These calculated values have been blurred a little, so none is exact.

For a system consisting of In in Ni at 550 K, the approximate DFT (r2SCAN) segregation energy at the deepest site is -1.1 eV.
When Fe in Cu at 450 K is treated with approximate DFT (r2SCAN), the segregation energy at the deepest site is -0.28 eV.
In this work, the segregation energy at the deepest site for the Pd host with Au solute at T = 800 K at the approximate DFT (r2SCAN) level is about -0.36 eV.
In the case of the Mo host with Cd solute at T = 500 K, the segregation energy at the deepest site from approximate DFT (r2SCAN) is -1.20 eV.
The segregation energy at the deepest site obtained with approximate DFT (r2SCAN) for the Au host with Si solute at T = 750 K is -0.88 eV.
The entry for the Ti host with Ag solute at T = 750 K records the approximate DFT (r2SCAN) segregation energy at the deepest site as about -0.4 eV.
For the segregation energy at the deepest site of the Pt host with I solute at T = 450 K, approximate DFT (r2SCAN) yields about -1.48 eV.
Next is the Rh host with Al solute at T = 500 K, where approximate DFT (r2SCAN) puts the segregation energy at the deepest site at -0.40 eV.
In the case of the Pt host with I solute at T = 450 K, the segregation energy at the deepest site from approximate DFT (r2SCAN) is about -1.36 eV.
The approximate DFT (r2SCAN) result for the segregation energy at the deepest site of the Ru host with vanadium solute at T = 800 K is -0.2 eV.
The segregation energy at the deepest site for Ir in Ru at 900 K, according to approximate DFT (r2SCAN), is -0.49 eV.
In approximate DFT (r2SCAN), the segregation energy at the deepest site associated with the Ta host with Hf solute at T = 800 K is about -0.74 eV.
System: the Ag host with Zr solute at T = 700 K; functional: approximate DFT (r2SCAN); segregation energy at the deepest site: about -0.37 eV.
This section concerns the Au host with Si solute at T = 750 K, whose segregation energy at the deepest site in approximate DFT (r2SCAN) is -1.3 eV.
The predicted segregation energy at the deepest site for the Ru host with Mg solute at T = 550 K, using approximate DFT (r2SCAN), is about -0.96 eV.
Question: For the Cu host with Cd solute at T = 700 K, what is the segregation energy at the deepest site in approximate DFT (r2SCAN)? Answer: -0.9 eV.
When F in Mo at 600 K is treated with approximate DFT (r2SCAN), the segregation energy at the deepest site is about -3.37 eV.
